Approximate values from a learned model for materials that may not exist (not simulated directly):

| Formula | Space group | Case | Functional | Work function [eV] |
|---|---|---|---|---|
| SbN2Se2 | C2/m, monoclinic | (131) surface | ML-r²SCAN+rVV10 | 4.96 |